# Surrogate-model predictions for materials that may not exist

We ran ML-r2SCAN+rVV10 on a (010)-oriented Y4Th3Te12 surface (Cm, monoclinic) (from the bulk band edges) and found that its VBM depth below vacuum is 5.2 eV. We ran ML-HSE06 on a (110)-oriented Ba2HoTaO6 surface (Fm-3m, cubic) (from the bulk band edges) (remark: 4f levels left out) and found that its VBM depth below vacuum is 6.7 eV. We ran ML-HSE06 on a (22-1)-oriented Sr3P4O13 surface (P-1, triclinic) (from the bulk band edges) and found that its VBM depth below vacuum is 8.4 eV. We ran ML-r2SCAN+rVV10 on a (112)-oriented FrTl4Br5 surface (Immm, orthorhombic) (from the bulk band edges) and found that its VBM depth below vacuum is 5.6 eV. We ran ML-r2SCAN on the (100) surface of SrZrO3 (Pnma) (from the bulk band edges) and found that its VBM depth below vacuum is 6.6 eV. When a (110)-oriented HgCuSi2O6 surface (C2/c, monoclinic) (from the bulk band edges) is calculated with ML-r2SCAN+U, the VBM depth below vacuum is 7.1 eV. We ran ML-HSE06 on a (01-1)-oriented La2P7S7 surface (P-1, triclinic) (from the bulk band edges) and found that its VBM depth below vacuum is 5.9 eV. When a (100)-oriented Cs2TiMo3O12 surface (P1, triclinic) (from the bulk band edges) is calculated with ML-HSE06, the VBM depth below vacuum is 8.2 eV. When the (116) surface of CsBa2Co2F11 (I-4m2) (from the bulk band edges) is calculated with ML-r2SCAN+U, the VBM depth below vacuum is 7.8 eV. We ran ML-HSE06 on the (001) surface of Na4MgGe2Te6 (C2) (from the bulk band edges) and found that its VBM depth below vacuum is 4.2 eV. We ran ML-r2SCAN+rVV10 on a (001)-oriented In2SnSe4 surface (Cccm, orthorhombic) (from the bulk band edges) and found that its VBM depth below vacuum is 5.3 eV. We ran ML-HSE06 on a (001)-oriented ZrTiO4 surface (C2/m, monoclinic) (from the bulk band edges) and found that its VBM depth below vacuum is 8.0 eV. When a (0001)-oriented CdMo4S8 surface (P63/mmc, hexagonal) (from the bulk band edges) is calculated with ML-HSE06, the VBM depth below vacuum is 5.1 eV. When a (010)-oriented Mg2InPN4 surface (Pmn21, orthorhombic) (from the bulk band edges) is calculated with ML-r2SCAN, the VBM depth below vacuum is 4.6 eV. When a (010)-oriented CsMn2V2O7Cl surface (Pma2, orthorhombic) (from the bulk band edges) is calculated with ML-HSE06, the VBM depth below vacuum is 6.4 eV. When a (111)-oriented Na2BeGe2O6 surface (Fdd2, orthorhombic) (from the bulk band edges) is calculated with ML-HSE06, the VBM depth below vacuum is 7.5 eV.